Estimates from a network trained on simulations for real and hypothetical materials:

We ran ML-r2SCAN+rVV10 on CH2HgN5 (space group P21/c) and found that its shear modulus is 10.4 GPa.
When CdPb2F6 (space group Iba2) is calculated with ML-r2SCAN+rVV10, the predicted band gap is 4.52 eV.
We ran ML-HSE06 with spin–orbit coupling on In0.4375Al0.25Ga0.3125As0.4375Sb0.5625/Ga0.625Al0.375Sb grown on InP(001) (remark: this method failed a lab check) and found that its electron barrier from the first layer into the second is 0.34 eV.
We ran ML-hybrid DFT (HSE06) on LaFeAsN (space group P4/nmm) and found that its predicted band gap is 0.06 eV.
We ran ML-r2SCAN+D3 on amorphous Se0.5Sb0.35Te0.15 (remark: a learned potential made the glass) and found that its predicted gap without tail states is 1.24 eV.
When MgZnCoF6(10-12) surface (space group P-31c) (from the bulk band edges) is calculated with ML-hybrid DFT (HSE06), the ionization potential is 8.39 eV.
When Ag3Co3S8 (space group R-3m) is calculated with ML-DFT (r2SCAN), the shear modulus is 26.4 GPa.
We ran ML-DFT (r2SCAN) on Y4GePSe2 (space group P2/m) and found that its bulk modulus is 79 GPa.
When La3AuAl2Se8 (space group I-42d) is calculated with ML-DFT (r2SCAN), the energy of formation is -1.61 eV per atom.
When BiAuSe2 (space group R-3m) is calculated with ML-r2SCAN+rVV10, the mean electron mass is 0.233 electron masses.
When a dilute Pt solute in bcc Nb is calculated with ML-DFT (r2SCAN), the heat of solution from its element is -1.91 eV.
We ran ML-hybrid DFT (HSE06) on LiAlV2O4 (space group P2/m) and found that its electronic permittivity is 4.38.
We ran an ML model of a learned potential on amorphous Te0.59As0.27Si0.14 and found that its density is 4.91 g/cm³.
We ran ML-HSE06 with spin–orbit coupling on In0.1875Ga0.8125As0.6875Sb0.3125/Hg0.1875Zn0.5625Cd0.25S0.4375Se0.4375Te0.125 on InAs(001) (remark: this method failed a lab check) and found that its electron barrier from the first layer into the second is 0.09 eV.
When NiZn on Si(001), with segregated H is calculated with ML-r2SCAN with HSE06 band edges (remark: this method failed a lab check), the electron barrier is 0.49 eV.
We ran ML-DFT (r2SCAN) on Ti2FeNiSn2 (space group P-4m2) and found that its shear modulus is 63 GPa.